Machine-learning estimates, not calculations

Compound  Method  Remark  Work of separation [J/m²]
film of Pt3Si (10-1) (C2/m) on Ti (0001) (P6_3/mmc)  surrogate r2SCAN+rVV10  -  5.1
film of LaSn3 (111) (Pm-3m) on Si (111) (Fd-3m)  surrogate r2SCAN+rVV10  this method failed a lab check: work of separation  2.2
film of Ru2Si (001) (Pnma) on Hf3Ge2 (111) (P4/mbm)  surrogate r2SCAN+rVV10  -  4.3
film of ThTe (110) (Pm-3m) on Pd (100) (Fm-3m)  surrogate r2SCAN+rVV10  -  3.9
film of In (001) (I4/mmm) on SrMg2N2 (10-11) (P-3m1)  surrogate r2SCAN+rVV10  this method failed a lab check: work of separation  0.8
film of LaMg (100) (Pm-3m) on Zn (0001) (P6_3/mmc)  surrogate r2SCAN+rVV10  -  2.2
film of Hf2S (0001) (P6_3/mmc) on HfSiS (001) (P4/nmm)  surrogate r2SCAN+rVV10  -  2.4
film of Ti2InN (10-10) (P6_3/mmc) on RbCl (100) (Fm-3m)  surrogate r2SCAN+rVV10  this method failed a lab check: work of separation  0.2
Fm-3m Co2MnAl(100) on Pnma Sb2Se3(100)  surrogate r2SCAN+rVV10  this method failed a lab check: work of separation  2.1
K(110) on Al2O3(0001) (corundum structure)  surrogate r2SCAN+rVV10  this method failed a lab check: a work of adhesion's change between two substrates  0.8
film of Co (100) (Fm-3m) on Au (100) (Fm-3m)  surrogate r2SCAN+rVV10  -  3.4
film of Al (100) (Fm-3m) on LaCuO2 (01-12) (R-3m)  surrogate r2SCAN+rVV10  this method failed a lab check: work of separation  1.2